Estimated by a model fitted to DFT

surrogate HSE06 gives Ga-site Ag complexed with Ga-site Ni (Ag_Ga–Ni_Ga) in GaN (remark: shallow levels aren't counted) a (-2/-3) defect level above the top of the valence band of 2.25 eV.
ML-predicted HSE06 gives Cr migration by the interstitial mechanism in ZrO2 (P21/c) (monoclinic, charge +2) a migration barrier of 2.69 eV.
estimated HSE06 gives Ti-site Be complexed with O-site C (Be_Ti–C_O) in anatase (TiO2) an Eb for Be_Ti′′ + C_O^{••••} → (Be_Ti–C_O)^{••} (positive means attraction) of 2.57 eV.
ML-HSE06 predicts that Si-site Mn complexed with a vacancy on the O sublattice (Mn_Si–V_O) in sinoite (Si2N2O) has an Eb for EF = Ev + Eg/2 (positive means attraction) of 1.36 eV.
ML-estimated HSE06 gives Cd-site La complexed with a H interstitial defect (La_Cd–H_i) in CdTe an Eb for EF = Ev + Eg/2 (positive means attraction) of -0.15 eV.
estimated HSE06 predicts that Ge-site Si complexed with a Cu interstitial defect (Si_Ge–Cu_i) in rutile GeO2 (P4_2/mnm, no. 136) has an Eb for n-type limit, EF = Ec (positive means attraction) of 0.2 eV.
ML-predicted HSE06 predicts that Si-site Ca complexed with Si-site Mg (Ca_Si–Mg_Si) in low quartz (SiO2) has an Eb for n-type limit, EF = Ec (positive means attraction) of -2.49 eV.
ML-predicted HSE06 predicts that O-site Cl complexed with interstitial O (Cl_O–O_i) in α-Al2O3 (R-3c, no. 167) (remark: shallow levels aren't counted) has a (+1/-1) defect level below the bottom of the conduction band of 4.43 eV.
ML-predicted HSE06 predicts that Se at a substitutional site complexed with interstitial C (Se_C–C_i) in diamond (C) has an Eb for Se_C^{•} + C_i^{×} → (Se_C–C_i)^{•} (positive means attraction) of 3.15 eV.
ML-predicted r2SCAN gives the Ga–vacancy pair moving on the In sublattice in cubic In2O3 (Ia-3, no. 206) (bixbyite, q=-3) a migration barrier of 2.14 eV.
ML-r2SCAN predicts that the Cr–vacancy pair moving on the Si sublattice in hexagonal SiC (P6_3mc, no. 186) (4H, q=+1) has a migration barrier of 4.95 eV.
ML-estimated HSE06 gives Hf-site W complexed with a Li interstitial defect (W_Hf–Li_i) in monoclinic HfO2 (remark: shallow levels aren't counted) a (+1/0) defect level above the top of the valence band of 4.51 eV.
ML-estimated HSE06 gives B diffusing interstitially in hexagonal Si3N4 (P6_3/m, no. 176) (β-phase, q=+3) a migration barrier of 0.72 eV.
ML-estimated HSE06 predicts that Sc-site Si complexed with Sc-site Sn (Si_Sc–Sn_Sc) in cubic Sc2O3 (Ia-3, no. 206) has an Eb for n-type limit, EF = Ec (positive means attraction) of 0.28 eV.
ML-HSE06 predicts that Al-site Ga complexed with a H interstitial defect (Ga_Al–H_i) in AlN has an Eb for n-type limit, EF = Ec (positive means attraction) of 0.06 eV.
estimated HSE06 gives Y-site P complexed with Y-site Ta (P_Y–Ta_Y) in cubic Y2O3 (remark: shallow levels aren't counted) a (+1/0) defect level above the top of the valence band of 4.24 eV.
surrogate HSE06 predicts that In at a substitutional site complexed with a Mn interstitial defect (In_Si–Mn_i) in Si (remark: shallow levels aren't counted) has a (+1/0) defect level above the top of the valence band of 0.84 eV.
estimated HSE06 gives Mo-site Ca complexed with an O interstitial defect (Ca_Mo–O_i) in 2H-MoS2 (remark: shallow levels aren't counted) a (-1/-2) defect level above the top of the valence band of 0.75 eV.
estimated HSE06 gives Au diffusing interstitially in trigonal La2O3 (P-3m1, no. 164) (hexagonal, q=+3) a migration barrier of 1.15 eV.
ML-estimated HSE06 predicts that Ge on Ga's site next to Si on In's site in InGaZnO4 (P2/m) (an ordered alloy) has an Eb for Ge_Ga^{•} + Si_In^{•} → (Ge_Ga–Si_In)^{••} (positive means attraction) of -0.25 eV.
estimated HSE06 predicts that Ba on Ti's site next to interstitial F in tetragonal SrTiO3 (I4/mcm) (remark: shallow levels aren't counted) has a (-1/-3) defect level above the top of the valence band of 1.58 eV.
surrogate HSE06 predicts that Ga-site Sn complexed with a Na interstitial defect (Sn_Ga–Na_i) in GaAs (remark: shallow levels aren't counted) has a (+2/0) defect level above the top of the valence band of 1.21 eV.
ML-predicted HSE06 gives Ga-site Li complexed with Ga-site Y (Li_Ga–Y_Ga) in β-Ga2O3 an Eb for Li_Ga^{×} + Y_Ga^{×} → (Li_Ga–Y_Ga)^{×} (positive means attraction) of 0.57 eV.
ML-estimated HSE06 gives Sn-site Ti complexed with a H interstitial defect (Ti_Sn–H_i) in cassiterite (SnO2) an Eb for neutral defects (positive means attraction) of 0.23 eV.
estimated HSE06 gives Ta diffusing interstitially in GaP (q=+1) a migration barrier of 1.61 eV.
ML-HSE06 predicts that O-site Ga complexed with Mg-site Sc (Ga_O–Sc_Mg) in MgO has an Eb for Ga_O′ + Sc_Mg^{•} → (Ga_O–Sc_Mg)^{×} (positive means attraction) of 0.98 eV.
estimated HSE06 predicts that O-site N complexed with a vacancy on the Zr sublattice (N_O–V_Zr) in monoclinic ordered Hf0.5Zr0.5O2 (Pc, no. 7) (long-range-ordered alloy) (remark: shallow levels aren't counted) has a (+3/+1) defect level above the top of the valence band of 1.88 eV.
ML-predicted HSE06 gives Ge-site Lu complexed with an O interstitial defect (Lu_Ge–O_i) in zinc blende Si0.5Ge0.5 (long-range-ordered alloy) (remark: shallow levels aren't counted) a (0/-1) defect level above the top of the valence band of 0.46 eV.
ML-HSE06 predicts that B-site Li complexed with a Co interstitial defect (Li_B–Co_i) in c-BN has an Eb for neutral defects (positive means attraction) of 7.81 eV.
ML-predicted HSE06 predicts that Al-site Cu complexed with Al-site Ti (Cu_Al–Ti_Al) in AlAs (remark: shallow levels aren't counted) has a (+1/0) defect level above the top of the valence band of 0.07 eV.